Estimates for ideal, clean interfaces

compound; functional; remark; work of separation [J/m²]
Ce (001) in contact with YVO4 (100) (zircon structure); estimated r2SCAN+rVV10; this method failed a lab check: a work of adhesion's change between two substrates; 1.78
Fm-3m Co(100) on P-6m2 InSe(0001); estimated r2SCAN+rVV10; this method failed a lab check: work of separation; 1.1
Pnma PbBr2 (001)/Pnma YCuS2 (100) interface; estimated r2SCAN+rVV10; -; 0.48
Fd-3m Mg2GeO4 (110)/F-43m ZnSe (110) interface; estimated r2SCAN+rVV10; -; 1.39